Estimates for ideal, clean interfaces

ML-predicted r2SCAN+rVV10 gives a tetragonal ZrH2(101)/tetragonal SnO2(101) stack (remark: this method failed a lab check: work of separation) a separation work of 3.31 J m-2.